Machine-learning estimates, not calculations

ZrW2 (100)/BiOF (001) | ML-predicted r2SCAN+rVV10 (remark: this method failed a lab check: work of separation) | work of interfacial separation: 1.42 J/m2
Pbcn V2C(010) on P63/mmc MoSe2(0001) | ML-predicted r2SCAN+rVV10 (remark: this method failed a lab check: work of separation) | work of interfacial separation: 1.33 J/m2
Fm-3m Al(110) on Im-3m Ta(100) | ML-predicted r2SCAN+rVV10 | work of interfacial separation: 3.82 J/m2
P21/m ZrSe3(001) on I41/a SrZnF4(001) | ML-predicted r2SCAN+rVV10 | work of interfacial separation: 0.26 J/m2
ZrRu (111)/ZnSe (110) | ML-predicted r2SCAN+rVV10 (remark: this method failed a lab check: work of separation) | work of interfacial separation: 2.13 J/m2
Mg (0001)/Sn (110) | ML-predicted r2SCAN+rVV10 | work of interfacial separation: 1.31 J/m2
SrCaSi (001)/Sm2O2Te (102) | ML-predicted r2SCAN+rVV10 | work of interfacial separation: 0.92 J/m2
KN3 (100)/hexagonal CdS (10-10) | ML-predicted r2SCAN+rVV10 | work of interfacial separation: 0.34 J/m2
C2/m Ti8Se3(001) on P-3m1 Sc2C(01-11) | ML-predicted r2SCAN+rVV10 | work of interfacial separation: 2.33 J/m2
Zr5Ge3 (10-10)/PtSb (10-10) | ML-predicted r2SCAN+rVV10 | work of interfacial separation: 2.9 J/m2
NdTe (100)/ZrMo2 (111) | ML-predicted r2SCAN+rVV10 | work of interfacial separation: 2.46 J/m2
Mg (0001)/Sc2C (10-10) | ML-predicted r2SCAN+rVV10 | work of interfacial separation: 1.53 J/m2
Ti2O (0001)/MoB2 (10-14) | ML-predicted r2SCAN+rVV10 | work of interfacial separation: 5.62 J/m2
P-3m1 Sb2Te(0001) on I4/mmm In(001) | ML-predicted r2SCAN+rVV10 | work of interfacial separation: 0.5 J/m2
ZrSiSe (001)/WC (10-10) | ML-predicted r2SCAN+rVV10 | work of interfacial separation: 0.42 J/m2
Nb4AlC3 (0001)/MgPdF6 (11-20) | ML-predicted r2SCAN+rVV10 (remark: this method failed a lab check: work of separation) | work of interfacial separation: 5.22 J/m2
YB6 (111)/Si (111) | ML-predicted r2SCAN+rVV10 (remark: this method failed a lab check: work of separation) | work of interfacial separation: 2.06 J/m2
Pm-3m VTc(111) on Imm2 Cu2GeTe3(121) | ML-predicted r2SCAN+rVV10 | work of interfacial separation: 3.21 J/m2
ZrSi (010)/Bi4Si3O12 (100) | ML-predicted r2SCAN+rVV10 (remark: this method failed a lab check: work of separation) | work of interfacial separation: 1.22 J/m2
BaSrTi2O6 (100) [perovskite (110)]/AlGaAs2 (112) [zincblende (110)] | ML-predicted r2SCAN+rVV10 | work of interfacial separation: 1.21 J/m2
P42/mnm Ti2N(111) on I4/m CsAgO(110) | ML-predicted r2SCAN+rVV10 (remark: this method failed a lab check: work of separation) | work of interfacial separation: 2.57 J/m2
FeB (001)/Ti2N (110) | ML-predicted r2SCAN+rVV10 | work of interfacial separation: 4.24 J/m2
TaC (100)/NaBr (100) | ML-predicted r2SCAN+rVV10 (remark: this method failed a lab check: work of separation) | work of interfacial separation: 0.43 J/m2
Re (0001) on Ti-ended TiB2 (0001) | ML-predicted r2SCAN+rVV10 (remark: this method has passed no lab check, and failed one on pairs that react) | work of separation (WoS): 5.61 J/m2
LiPd (10-11)/AlB2-type YSi2 (10-11) | ML-predicted r2SCAN+rVV10 | work of interfacial separation: 2.18 J/m2
Mg (0001)/KPrS2 (10-14) | ML-predicted r2SCAN+rVV10 (remark: this method failed a lab check: work of separation) | work of interfacial separation: 0.44 J/m2
Ho (10-10)/Ba2MgWO6 (100) | ML-predicted r2SCAN+rVV10 (remark: this method failed a lab check: work of separation) | work of interfacial separation: 2.99 J/m2
NdCd (110)/Ti2GaN (10-10) | ML-predicted r2SCAN+rVV10 | work of interfacial separation: 1.63 J/m2
TiIr3 (111)/YIr2 (111) | ML-predicted r2SCAN+rVV10 | work of interfacial separation: 4.6 J/m2
Au (110)/Sb (01-15) | ML-predicted r2SCAN+rVV10 | work of interfacial separation: 1.35 J/m2
RbAlF4 (001)/ferroelectric orthorhombic HfO2 (110) | ML-predicted r2SCAN+rVV10 | work of interfacial separation: 0.34 J/m2
MgGeAs2 (110)/AgInS2 (110) | ML-predicted r2SCAN+rVV10 | work of interfacial separation: 1.3 J/m2